# A fitted model's guesses for possibly hypothetical materials (not simulated directly)

ML-r²SCAN gives Ce2ScSi6Sn2Pd22 (space group No. 99) a Fermi-level density of states g(EF) in the presence of SOC of 0.369 per eV per atom.

ML-HSE06 + SOC gives the AlGaSb (Al content 56.25%)/In0.875Al0.125As0.75Sb0.25 heterojunction, pseudomorphic on GaSb(001) an estimated bandgap of Al0.5625Ga0.4375Sb of 1.24 eV.